These calculated values have been blurred a little, so none is exact.

For the migration barrier (along [1 0 1]) for Cr migration by the interstitial mechanism in ZrO2 (P21/c, monoclinic, charge +3, unpaired electrons: 3), the approximate DFT (r2SCAN) value is about 2.28 eV.
Note on C migration by the interstitial mechanism in Sc2O3 (Ia-3, bixbyite, charge +4): migration barrier (in all three dimensions) with approximate hybrid DFT (HSE06) is about 1.97 eV.
The short answer is that the approximate DFT (r2SCAN) transition level above valence band (0/-1) for a defect pair of substitutional As and substitutional Pt (AsSi–PtSi) in diamond cubic silicon is 1.01 eV.
The approximate DFT (r2SCAN) result for the binding energy (positive if they attract) (C_O(+1) + Mg_Al(-1) → C_O–Mg_Al(0)) of a defect pair of a substitutional C impurity at the O site and a substitutional Mg impurity at the Al site (CO–MgAl) in sapphire (alumina) is about 0.29 eV.
At the approximate r2SCAN+rVV10 with HSE06 band edges level, the conduction offset (film less substrate) for I-42d AgInSe2(110) on P42/mnm GeO2(100) is about -0.10 eV.
Within the approximate HSE06 with spin–orbit coupling approximation, the electron barrier from the first layer into the second for the Ga$_{0.25}$Al$_{0.75}$Sb/GaSb$_{0.75}$As$_{0.25}$ interface on InAs$_{0.625}$P$_{0.375}$(001) takes the value -0.5 eV.
In the approximate hybrid DFT (HSE06) description of Ge migration by the vacancy mechanism in Si (Fd-3m, diamond-cubic, on Si's site, paired with a vacancy of Si, charge 0), the top of the highest hop in which the guest moves is about 0.54 eV.
For γ-Sr$_{2}$GeSe$_{4}$(100)/tetragonal HfO$_{2}$(001), approximate r2SCAN+rVV10 gives the work of separation as 0.49 J/m².
Note on a defect pair of a substitutional Nb impurity at the W site and a W vacancy defect (NbW–VW) in 2H-tungsten diselenide: binding energy (positive if they attract) (Nb_W(-1) + v_W(-1) → Nb_W–v_W(-2)) with approximate DFT (r2SCAN) is about -0.15 eV.
Next is H_i at the In$_{0.25}$Ga$_{0.75}$As/GaAs(001) heterointerface (1.56×10¹⁴ atoms/cm²), where approximate DFT (r2SCAN) puts the segregation energy (from the interior of In0.25Ga0.75As) at about 0.1 eV.
For a LaOBr/In2Se3-tet heterobilayer, the approximate r2SCAN+rVV10 with HSE06 band edges electron barrier from the lower sheet into the upper is 1.4 eV.
System: R-3 ZnSnF6(01-12) on Ia-3 Ho2O3(100); functional: approximate r2SCAN+rVV10; work of separation: about 1.6 J/m².
The segregation energy (from the interior of In0.5Ga0.5P) that approximate DFT (r2SCAN) assigns to H as an interstitial at the interface of In0.5Al0.5P on In0.5Ga0.5P(001) (1.55×10¹⁴ per cm²) is 0.0 eV.
For a defect pair of a substitutional Hf impurity at the Ge site and an O vacancy defect (HfGe–VO) in hexagonal germanium dioxide, approximate hybrid DFT (HSE06) gives the binding energy (positive if they attract) (between neutral defects) as about -0.5 eV.
